Surrogate-model predictions

compound, method, remark, work of separation W_sep [J/m²]
Pd(111) on TiO2(100) (rutile structure), surrogate r²SCAN+rVV10, this method failed a lab check: a work of adhesion's change between two substrates, 0.87